Estimates, from a fitted model

Columns: ML-estimated static permittivity; ML-estimated bulk modulus [GPa]; ML-estimated energy gap [electronvolts]; ML-estimated thermal conductivity [W/mK]
Ca$_{5}$Ta$_{2}$Nb$_{2}$O$_{15}$: 34.0, 136, 4.01, 1.45
CdH$_{6}$Br$_{2}$O$_{3}$ (#2): 7.0, 21.3, 4.64, 1.05
PbSe$_{2}$Cl$_{6}$: 8.5, 15.4, 2.62, 0.64
Sc$_{2}$(VO$_{4}$)(OH)$_{3}$ (#12): 11.0, 78, 3.64, 2.99
CsAlPdO$_{4}$: 6.9, 44.4, 2.08, 2.91
SrSc$_{2}$Si$_{3}$O$_{10}$: 9.4, 131, 6.52, 3.77
CeAl$_{10}$B$_{4}$BrO$_{22}$: 8.9, 159, 4.69, 6.1
CeSnAsO6: 13.4, 139, 3.25, 5.6
Nd$_{0.2}$Ba$_{0.8}$MnO$_{3}$: 27.8, 127, 1.82, 2.12
Sr$_{2}$NiMo$_{2}$O$_{7}$: 16.0, 138, 0.66, 2.78
Dy$_{2}$CuO$_{4}$: 16.5, 149, 1.60, 6.5
Mg3Zn6Sn3As10: 18.7, 58, 0.83, 1.62
La2CuSnO6 (P21/c): 19.5, 142, 1.94, 2.85
Ba$_{3}$TaAs$_{3}$O: 15.3, 39.1, 1.10, 1.12
ZnAs$_{2}$F$_{12}$: 4.59, 18.5, 7.22, 1.72
LaSr$_{4}$B$_{3}$O$_{10}$: 11.2, 86, 5.86, 1.48
YbHfScSiO7: 13.5, 164, 4.06, 3.57
SrHfSi3O9: 7.8, 121, 6.98, 2.41
Ca$_{3}$PbO$_{4}$: 28.4, 99, 3.27, 3.46
K$_{2}$MgTiO$_{4}$: 8.5, 60, 4.90, 2.37
RbAg$_{0.03}$Au$_{2.97}$Se$_{2}$: 9.8, 14.0, 1.84, 0.67
Ba$_{3}$RuO$_{5}$: 20.6, 91, 0.74, 1.49
Na$_{7}$Fe$_{7}$Cl$_{8}$O$_{34}$: 8.0, 33.8, 2.61, 2.22
TiW$_{3}$O$_{8}$: 25.8, 233, 0.72, 5.6
Ca2MgSO6: 10.1, 107, 6.72, 3.03
PbNi$_{0.283}$Nb$_{0.5103}$Ta$_{0.0567}$Ti$_{0.15}$O$_{3}$: 79, 110, 2.81, 1.12
FeIO: 9.6, 35.0, 1.83, 4.35
Ni$_{0.02}$Zn$_{1.98}$GeO$_{4}$: 7.2, 119, 4.72, 6.7
TeO: 21.3, 33.5, 2.18, 4.32
Hf$_{6}$Sn$_{4}$O$_{17}$: 28.3, 118, 3.16, 2.47
MgMnNb$_{2}$O$_{8}$: 20.0, 165, 2.36, 2.10
Gd$_{3}$LuO$_{6}$ (#36): 14.1, 139, 5.52, 3.84